* Ba6Zn4Bi3Pd9 (Amm2): ML-r2SCAN meta-GGA imaginary part of the dielectric constant due to interband transitions at 1 eV 21.8
* BiCa₂Rh₄Sb₃ (P4̄m2, tetragonal): ML-r2SCAN meta-GGA imaginary part of the dielectric constant due to interband transitions at 1 eV 33.4
* Ag₂Ca₆Rh (Fmmm, orthorhombic): ML-r2SCAN meta-GGA imaginary part of the dielectric constant due to interband transitions at 1 eV 29.1
* CGaMoW (P6̄m2, hexagonal): ML-r2SCAN meta-GGA imaginary part of the dielectric constant due to interband transitions at 1 eV 36.8
* La3Pd2Ag2Si4 (Immm): ML-r2SCAN meta-GGA imaginary part of the dielectric constant due to interband transitions at 1 eV 25.5
* Ga₂Y₂Zn (P4/mbm, tetragonal): ML-r2SCAN meta-GGA imaginary part of the dielectric constant due to interband transitions at 1 eV 30.3
* Sc3Mg3Pd2Pt (C2/c): ML-r2SCAN meta-GGA imaginary part of the dielectric constant due to interband transitions at 1 eV 37.1
* Sr2AgSi (P21/m): ML-r2SCAN meta-GGA imaginary part of the dielectric constant due to interband transitions at 1 eV 14.7
* Al₄Co₂In₆Mn₅Zn₃ (P3m1, trigonal): ML-r2SCAN meta-GGA imaginary part of the dielectric constant due to interband transitions at 1 eV 35.2
* RhCu2Au (I4/mmm): ML-r2SCAN meta-GGA imaginary part of the dielectric constant due to interband transitions at 1 eV 40.6
* Rh₂Ta₂Ti (Ama2, orthorhombic): ML-r2SCAN meta-GGA imaginary part of the dielectric constant due to interband transitions at 1 eV 47.5
* La₆N₂Si₃ (I4/mmm, tetragonal): ML-r2SCAN meta-GGA imaginary part of the dielectric constant due to interband transitions at 1 eV 15.6
* AgCa₆Ni (P3m1, trigonal): ML-r2SCAN meta-GGA imaginary part of the dielectric constant due to interband transitions at 1 eV 28.7
* MnPtZn₂ (Pmmn, orthorhombic): ML-r2SCAN meta-GGA imaginary part of the dielectric constant due to interband transitions at 1 eV 26.3
* GeNb₃Sc₂ (R3̄m, rhombohedral): ML-r2SCAN meta-GGA imaginary part of the dielectric constant due to interband transitions at 1 eV 44.5
* MgPd₂Sb₂Sr (P3̄m1, trigonal): ML-r2SCAN meta-GGA imaginary part of the dielectric constant due to interband transitions at 1 eV 15.3